Machine-learning estimates, not calculations

* monoclinic HfO2, nearest-neighbor pair of a Sc_Hf substitution and nitrogen substituting for oxygen: estimated HSE06 pair binding energy for a Fermi level at the conduction band's bottom -0.4 eV